Estimates, from a fitted model

ML-estimated band gap [eV]:
AsIrSe0.97Te0.03: 1.28
Be3Al2Si5.1Ge0.9O18: 8.28
Be3As3ClSe10: 1.76
Ge0.37TePb0.63: 0.45
Ba0.4Mn0.6ZrO3: 3.03
LiNiAsS3: 1.34
Rb0.08K1.92NbCuS4: 2.76
TlCd3NCl4: 3.06
Cs0.4Ag1.6Te: 0.72
YBSbClO4: 3.68
Tl2AgSnS4: 1.77
Nd2Nb2O9: 4.47
CoTa1.3Nb0.7O6: 2.75
AgGe2H2Br2ClO2: 3.41
Ga1.75Sb0.25Te0.15: 0.75
Sr2Hf2Fe2Ge3O14: 2.69
Gd6SeO12: 4.18
RuSe0.12S1.88: 1.34
K2VAgWSe6: 0.90
KTiCu3Se4: 1.77
YbZn9As7: 0.67
Yb0.5In1.5Se3: 1.17
NaNbO7Ti2: 3.38
Sm4PdO7 (C2/m): 1.99
RbCd4Nd5Te12: 1.37
SrV2S6: 1.11
EuAg2SnSe4: 1.53
RbSe5GeP: 2.10
Zn2AsBr: 2.29
RbMgSiO3F: 7.55
KSb5Se8: 1.13
La2Al0.231Ga0.099SbO5: 3.58